Calculated results with some random noise added

compound, case, method, remark, kinetic barrier to long-range diffusion (within the (0 0 1) plane) [eV]
YOF, "mobile interstitial La in the +3 charge state, rhombohedral", approximate r2SCAN, "In r2SCAN the search met a form with two or more host atoms on other elements' sites, 3.7 eV under the path's top", 3.67